Task: estimate the ML model of a dielectric-dependent hybrid+SOC result for PbTiO3/Ba0.5Pb0.5Hf0.25Ti0.75O3 on BaSnO3(001) (remark: this method failed a lab check).
Answer: valence band offset of the first layer with respect to the second layer 0.50 eV